Estimates from a network trained on simulations for possibly hypothetical materials:

When the PbTiO3/CaZrO3 interface on a (001) NaNbO3 substrate is calculated with an ML model of a dielectric-dependent hybrid with spin–orbit coupling (remark: this method failed a lab check), the VBO (PbTiO3 relative to CaZrO3) is 1.53 eV. When the β-Al1.5Ga0.5O3/β-Ga2O3 interface on a (010) β-Al0.25In0.25Ga1.5O3 substrate is calculated with an ML model of a dielectric-dependent hybrid with spin–orbit coupling (remark: this method failed a lab check), the VBO (β-Al1.5Ga0.5O3 relative to β-Ga2O3) is -0.14 eV. When LaScO3/K0.5Ag0.5Ta0.25Nb0.75O3 on Ba0.5Sr0.5HfO3(001) is calculated with an ML model of a dielectric-dependent hybrid with spin–orbit coupling (remark: this method failed a lab check), the VBO (LaScO3 relative to K0.5Ag0.5Ta0.25Nb0.75O3) is -0.48 eV. When the β-Al0.75In0.25GaO3/β-In0.5Ga1.5O3 interface on a (010) β-Ga2O3 substrate is calculated with an ML model of a dielectric-dependent hybrid with spin–orbit coupling (remark: this method failed a lab check), the VBO (β-Al0.75In0.25GaO3 relative to β-In0.5Ga1.5O3) is -0.03 eV. When the NaSbO3/CaSnO3 interface on a (001) BiAl0.75Ga0.25O3 substrate is calculated with an ML model of a dielectric-dependent hybrid with spin–orbit coupling (remark: this method failed a lab check), the VBO (NaSbO3 relative to CaSnO3) is -0.25 eV. We ran an ML model of a dielectric-dependent hybrid with spin–orbit coupling on the LaScO3/PbTiO3 interface on a (001) LaScO3 substrate (remark: this method failed a lab check) and found that its VBO (LaScO3 relative to PbTiO3) is -1.13 eV. When the β-Al0.75Ga1.25O3/β-AlGaO3 interface on a (010) β-AlIn0.5Ga0.5O3 substrate is calculated with an ML model of a dielectric-dependent hybrid with spin–orbit coupling (remark: this method failed a lab check), the VBO (β-Al0.75Ga1.25O3 relative to β-AlGaO3) is 0.04 eV. We ran an ML model of a dielectric-dependent hybrid with spin–orbit coupling on β-In0.5Ga1.5O3/β-Al0.25In0.25Ga1.5O3 on β-Ga2O3(010) (remark: this method failed a lab check) and found that its VBO (β-In0.5Ga1.5O3 relative to β-Al0.25In0.25Ga1.5O3) is 0.03 eV. When Ba0.5Sr0.5TiO3/NaSbO3 on SrSnO3(001) is calculated with an ML model of a dielectric-dependent hybrid with spin–orbit coupling (remark: this method failed a lab check), the VBO (Ba0.5Sr0.5TiO3 relative to NaSbO3) is 0.82 eV. We ran an ML model of a dielectric-dependent hybrid with spin–orbit coupling on β-Al0.75In0.25GaO3/β-Al0.75Ga1.25O3 on β-AlGaO3(010) (remark: this method failed a lab check) and found that its VBO (β-Al0.75In0.25GaO3 relative to β-Al0.75Ga1.25O3) is 0.04 eV. When the SrGeO3/LaSc0.5In0.5O3 interface on a (001) BaSnO3 substrate is calculated with an ML model of a dielectric-dependent hybrid with spin–orbit coupling (remark: this method failed a lab check), the VBO (SrGeO3 relative to LaSc0.5In0.5O3) is 0.27 eV. We ran an ML model of a dielectric-dependent hybrid with spin–orbit coupling on the Ba0.5Pb0.5TiO3/PbHfO3 interface on a (001) KTaO3 substrate (remark: this method failed a lab check) and found that its VBO (Ba0.5Pb0.5TiO3 relative to PbHfO3) is 0.09 eV. We ran an ML model of a dielectric-dependent hybrid with spin–orbit coupling on the LaScO3/SrHf0.25Sn0.75O3 interface on a (001) SrSnO3 substrate (remark: this method failed a lab check) and found that its VBO (LaScO3 relative to SrHf0.25Sn0.75O3) is 0.62 eV. When Na0.5Ag0.5NbO3/SrHfO3 on BiLuO3(001) is calculated with an ML model of a dielectric-dependent hybrid with spin–orbit coupling (remark: this method failed a lab check), the VBO (Na0.5Ag0.5NbO3 relative to SrHfO3) is 1.08 eV. We ran an ML model of a dielectric-dependent hybrid with spin–orbit coupling on the β-AlIn0.5Ga0.5O3/β-Al0.75In0.5Ga0.75O3 interface on a (010) β-Al0.25In0.25Ga1.5O3 substrate (remark: this method failed a lab check) and found that its VBO (β-AlIn0.5Ga0.5O3 relative to β-Al0.75In0.5Ga0.75O3) is -0.09 eV. When the SrZrO3/BaSnO3 interface on a (001) La0.5Y0.5LuO3 substrate is calculated with an ML model of a dielectric-dependent hybrid with spin–orbit coupling (remark: this method failed a lab check), the VBO (SrZrO3 relative to BaSnO3) is 0.00 eV. We ran an ML model of a dielectric-dependent hybrid with spin–orbit coupling on the LaSc0.75Lu0.25O3/Sr0.5Ca0.5Sn0.25Ti0.75O3 interface on a (001) Ba0.5Sr0.5Sn0.25Ge0.75O3 substrate (remark: this method failed a lab check) and found that its VBO (LaSc0.75Lu0.25O3 relative to Sr0.5Ca0.5Sn0.25Ti0.75O3) is 0.47 eV. We ran an ML model of a dielectric-dependent hybrid with spin–orbit coupling on β-AlIn0.25Ga0.75O3/β-Al0.5In0.5GaO3 on β-Ga2O3(001) (remark: this method failed a lab check) and found that its VBO (β-AlIn0.25Ga0.75O3 relative to β-Al0.5In0.5GaO3) is -0.36 eV. When the YScO3/CaSnO3 interface on a (001) SrTiO3 substrate is calculated with an ML model of a dielectric-dependent hybrid with spin–orbit coupling (remark: this method failed a lab check), the VBO (YScO3 relative to CaSnO3) is 0.90 eV. When BaSn0.25Ti0.75O3/BaTiO3 on NdGaO3(001) is calculated with an ML model of a dielectric-dependent hybrid with spin–orbit coupling (remark: this method failed a lab check), the VBO (BaSn0.25Ti0.75O3 relative to BaTiO3) is -0.37 eV. When the β-AlGaO3/β-Al0.5In0.25Ga1.25O3 interface on a (−201) β-Al1.5In0.25Ga0.25O3 substrate is calculated with an ML model of a dielectric-dependent hybrid with spin–orbit coupling (remark: this method failed a lab check), the VBO (β-AlGaO3 relative to β-Al0.5In0.25Ga1.25O3) is -0.41 eV. We ran an ML model of a dielectric-dependent hybrid with spin–orbit coupling on PbZrO3/LaAlO3 on LaAl0.75Ga0.25O3(001) (remark: this method failed a lab check) and found that its VBO (PbZrO3 relative to LaAlO3) is 1.14 eV. We ran an ML model of a dielectric-dependent hybrid with spin–orbit coupling on K0.5Na0.5SbO3/BiAlO3 on GdScO3(001) (remark: this method failed a lab check) and found that its VBO (K0.5Na0.5SbO3 relative to BiAlO3) is -1.08 eV. When the K0.5Ag0.5TaO3/Ba0.5Ca0.5Zr0.25Hf0.75O3 interface on a (001) KTa0.5Nb0.5O3 substrate is calculated with an ML model of a dielectric-dependent hybrid with spin–orbit coupling (remark: this method failed a lab check), the VBO (K0.5Ag0.5TaO3 relative to Ba0.5Ca0.5Zr0.25Hf0.75O3) is 0.53 eV. We ran an ML model of a dielectric-dependent hybrid with spin–orbit coupling on the BaHf0.25Sn0.75O3/La0.5Bi0.5YO3 interface on a (001) NdScO3 substrate (remark: this method failed a lab check) and found that its VBO (BaHf0.25Sn0.75O3 relative to La0.5Bi0.5YO3) is -1.79 eV. We ran an ML model of a dielectric-dependent hybrid with spin–orbit coupling on the LaScO3/PbSnO3 interface on a (001) Sr0.5Ca0.5Zr0.75Ti0.25O3 substrate (remark: this method failed a lab check) and found that its VBO (LaScO3 relative to PbSnO3) is -0.55 eV. When the La0.5Y0.5Sc0.75Lu0.25O3/LaScO3 interface on a (001) NdGaO3 substrate is calculated with an ML model of a dielectric-dependent hybrid with spin–orbit coupling (remark: this method failed a lab check), the VBO (La0.5Y0.5Sc0.75Lu0.25O3 relative to LaScO3) is 0.21 eV. We ran an ML model of a dielectric-dependent hybrid with spin–orbit coupling on the CaSnO3/PbHf0.25Ti0.75O3 interface on a (001) SrTiO3 substrate (remark: this method failed a lab check) and found that its VBO (CaSnO3 relative to PbHf0.25Ti0.75O3) is -1.91 eV. We ran an ML model of a dielectric-dependent hybrid with spin–orbit coupling on the BaZr0.25Ge0.75O3/K0.5Ag0.5Ta0.25Sb0.75O3 interface on a (001) BiScO3 substrate (remark: this method failed a lab check) and found that its VBO (BaZr0.25Ge0.75O3 relative to K0.5Ag0.5Ta0.25Sb0.75O3) is -0.06 eV. We ran an ML model of a dielectric-dependent hybrid with spin–orbit coupling on the BaTiO3/BaZr0.5Sn0.5O3 interface on a (001) KTa0.25Sb0.75O3 substrate (remark: this method failed a lab check) and found that its VBO (BaTiO3 relative to BaZr0.5Sn0.5O3) is 0.76 eV. When the β-Ga2O3/β-Al1.5Ga0.5O3 interface on a (010) β-Al0.75In0.5Ga0.75O3 substrate is calculated with an ML model of a dielectric-dependent hybrid with spin–orbit coupling (remark: this method failed a lab check), the VBO (β-Ga2O3 relative to β-Al1.5Ga0.5O3) is 0.17 eV. We ran an ML model of a dielectric-dependent hybrid with spin–orbit coupling on the KNbO3/La0.5Bi0.5InO3 interface on a (001) BaZrO3 substrate (remark: this method failed a lab check) and found that its VBO (KNbO3 relative to La0.5Bi0.5InO3) is -0.12 eV.